Approximate values from a learned model for possibly hypothetical materials:

With ML-rev-vdW-DF2, we obtain for La2CF2 (P-3m1) a ρ of 6.2 g cm⁻³. Calculations on Cr4AlSiC2 (P-6m2) with ML-r2SCAN yield a Debye characteristic temperature of 689 K. Calculations on Y3Pd3Zn8 (Immm) with ML-r2SCAN yield an interband imaginary permittivity ε″ at 1.25 eV of 34. Calculations on Ir8Al6Mn3Sc3Hf2 (P4/mmm) with ML-r2SCAN yield an elastic stiffness C44 of 111 GPa. Calculations on Ag16Mg3Ca2Ba10 (P-3m1) with ML-r2SCAN yield a worst-axis resistivity scaling figure of merit ρ0 × λ of 32 ×10⁻¹⁶ Ω m². Calculations on Mn4ZrHf (R3m) with ML-r2SCAN yield a ρ of 8.4 g cm⁻³. With ML-r2SCAN, we obtain for PtAuYbLa (Amm2) an elastic stiffness C66 of 33 GPa. Calculations on the CuGa2/SiGe(100) metal-semiconductor junction with ML-r2SCAN with HSE06 band edges (remark: this method failed a lab check) yield a p-type Schottky barrier of 0.2 eV. Calculations on Ca2Ga5Si (Cmcm) with ML-r2SCAN yield an optical absorption per unit volume of a small spherical particle in water between 700 and 1350 nm of 4.4 μm²/μm³. With ML-r2SCAN, we obtain for RhPt3In2Ba5 (P3_121) a F_vib including zero-point energy at 298 K of -81 meV/atom. Calculations on CaGaBi (Pnma) with ML-r2SCAN+rVV10 yield an interband imaginary permittivity ε″ at 2 eV of 22. Calculations on Sn4Co4CaGe2 (I-42m) with ML-r2SCAN yield a magnetic moment of 0.00 μB per atom. Calculations on Fe2Ta11As5 (P6_3/mmc) with ML-r2SCAN yield a maximum plasma frequency of 2.6 eV. Calculations on MgPt8 (P-3m1) with ML-r2SCAN yield a density of states at the Fermi energy of 1.1 per eV per atom. Calculations on Ag2Th3K4Fr6Se12 (P-1) with ML-HSE06 yield an estimated band gap with SOC of 2.5 eV. Calculations on Fm-3m LiI(110) covered by I-42d ZnSnAs2(110), fit 2 with ML-r2SCAN+rVV10 yield an interfacial dipole shift of 0.4 eV.